Estimates for ideal, clean interfaces

the CuAu(110) [P4/mmm]/Ru(10-10) [P63/mmc] interface was studied in estimated r2SCAN+rVV10, where its work of separation equals 3.8 J/m².
Zn(0001) on a Nb-terminated aluminium diboride-type NbB2(0001) substrate was studied in estimated r2SCAN+rVV10 (remark: this method has passed no lab check, and failed one on pairs that react), where its work of separation equals 3.4 J/m².